None of the values below was calculated or measured; each is a machine-learned estimate of what the named method would yield. Some random noise has been added.

Next is the Ca-on-Si substitution directly beside P on a host lattice site in Si, where ML-predicted HSE06 puts the defect-pair binding energy (all species neutral, positive for attraction) at about 2.14 eV.
In the ML-predicted HSE06 description of a substitutional Ag atom in the first coordination shell of one Hf atom in an interstitial position in Si (Fd-3m), the pair binding energy (energy of the isolated neutral defects minus that of the neutral pair) is 2.3 eV.
We consider substitutional Y on the Ge site and Pd occupying one Ge site in adjacent positions in the SiGe lattice, for which the ML-predicted HSE06 defect-pair binding energy (all species neutral, positive for attraction) is about 1.25 eV.
At the ML-predicted r2SCAN level, the interfacial work of separation for the Ag(111)/N-ended Ta2N(-12-11) (ε-Fe2N structure) interface with 10.8 atoms of P per square nanometre (remark: not checked against measurements) is about 0.87 J/m2.
For reference, the ML-predicted HSE06 binding energy (cost of moving the two defects far apart, all species neutral) for the 1NN complex of Na occupying one Zn site with Bi on the O sublattice in ZnO (P63mc) is 1.5 eV.
System: the Zr-on-Si substitution adjacent to an extra S atom between lattice sites in Si3N4 (P63/m); functional: ML-predicted HSE06; pair stabilization energy (energy saved by combining two neutral defects into a neutral complex): about 1.00 eV.
The ML-predicted r2SCAN data give the work of separation for the Mo(110)/CrB-type NbB(111) interface after the addition of a sheet density of 1.1e15 Si atoms per cm² (remark: not checked against measurements) as 3.5 J/m².
Going by ML-predicted r2SCAN, the work of separation for the AgMg(110)/orthorhombic perovskite-type LaScO3(100) stack with Mn at a dose of 1.1e15 cm^-2 between the layers (remark: not checked against measurements) should be 2.06 J/m2.
Entry for the Na_Si substitutional defect paired with a single F interstitial at nearest-neighbour distance in silicon: ML-predicted HSE06 defect binding energy (pair and separate parts all uncharged, positive means bound) = 2.7 eV.
At the ML-predicted r2SCAN level, the interface segregation energy (lowest-energy interface site minus semiconductor bulk site) for Mg substituting for Si at the interface that Si3Ge(001) forms with amorphous HfO2 (remark: an idealized interface; a learned potential made the glass) is -1.9 eV.
Result for one Mn atom in an interstitial position trapped by the vacancy-dopant cluster P4V in Si (Fd-3m), ML-predicted HSE06 level, attachment energy (one extra neutral interstitial joining a neutral cluster, positive if bound): about 2.44 eV.
With exchange and correlation described by ML-predicted HSE06, the pairwise binding energy for a single Sc atom replacing Ge immediately neighbouring Sr at a site normally held by Si in SiGe (remark: all defects neutral) is 2.48 eV.
[ML-predicted HSE06] The defect-pair binding energy (all species neutral, positive for attraction) for Y at a site normally held by Sn adjacent to a vacant O site in rutile SnO2 is about 2.37 eV.
Evaluating the dopant segregation energy (positive if the dopant prefers the semiconductor interior to every interface site) for the Ti interstitial at the interface of Re (hcp) on Si(111) (remark: an idealized interface) with ML-predicted r2SCAN gives about -0.74 eV.
Method: ML-predicted HSE06; property: attachment energy (one extra neutral interstitial joining a neutral cluster, positive if bound); structure: the defect in Ge made by adding interstitial O to the dopant-decorated vacancy Sn3V; value: 1.0 eV.
